Machine-learning estimates, not calculations

formula & theory & remark & ideal work of separation [J m⁻²] \\
\hline
Al (100)/LaSeF (10-14) interface & surrogate r2SCAN+rVV10 & this method failed a lab check: work of separation & 0.76 \\